| compound | symmetry | method | result |
|---|---|---|---|
| La4C3 | I-43d | ML-r2SCAN | mean linear thermal expansion at 300 K 11.4 ppm/K |
| monoclinic Al₉GaAs₃P₇ | C2/c | ML-r2SCAN | mean linear thermal expansion at 300 K 4.0 ppm/K |
| monoclinic LuTaO₄ | C2/c | ML-r2SCAN | mean linear thermal expansion at 300 K 8.2 ppm/K |
| hexagonal LuPO₄ | P6₃/m | ML-r²SCAN, quasi-harmonic to first order | mean linear thermal expansion at 300 K by r2SCAN 3.8 10⁻⁶/K |
| L12 NbRh₃ | - | ML-r2SCAN | mean linear thermal expansion at 300 K 7.7 ppm/K |
| triclinic Bi₂IrO₅ | P1 | ML-r²SCAN+rVV10 | mean linear thermal expansion at 300 K 7.7 ppm/K |
| cubic TaRu₃ | Fm-3m | ML-r2SCAN | mean linear thermal expansion at 300 K 7.0 ppm/K |
| monoclinic BeCdZn₂P₈ | C2 | ML-r²SCAN, quasi-harmonic to first order | mean linear thermal expansion at 300 K by r2SCAN 6.8 10⁻⁶/K |
| orthorhombic SrNi₁₅O₁₆ | Cmmm | ML-r²SCAN, quasi-harmonic to first order | mean linear thermal expansion at 300 K by r2SCAN 10.1 10⁻⁶/K |
| hexagonal Ni₃N | - | ML-r2SCAN | mean linear thermal expansion at 300 K 9.7 ppm/K |
| orthorhombic Sr₂Ni | Pmc2₁ | ML-r2SCAN | mean linear thermal expansion at 300 K 17.4 ppm/K |
| Cd3NiO3 | R-3 | ML-r2SCAN | mean linear thermal expansion at 300 K 12.0 ppm/K |
| tetragonal Ca₂Zr₂Fe₄NiP₅ | I4/mmm | ML-r²SCAN, quasi-harmonic to first order | mean linear thermal expansion at 300 K by r2SCAN 11.4 10⁻⁶/K |
| tetragonal EuMg₃SiN₄ | I4₁/a | ML-r2SCAN | mean linear thermal expansion at 300 K 8.5 ppm/K |
| Ti3C | Pmmn | ML-r²SCAN, quasi-harmonic to first order | mean linear thermal expansion at 300 K by r2SCAN 6.0 10⁻⁶/K |
| orthorhombic Sc₁₁Mg₉Ni₄ | Cmmm | ML-r²SCAN, quasi-harmonic to first order | mean linear thermal expansion at 300 K by r2SCAN 13.8 10⁻⁶/K |